ML-r²SCAN predicts that MnNi6Ga (space group P4/mmm) has a formation energy of -0.23 eV per atom. ML-r2SCAN+rVV10 predicts that non-crystalline Ga0.23Co0.11Si0.21H0.45 (1.856 g/cc) (remark: a learned potential made the glass) has a Young's modulus of 63 GPa.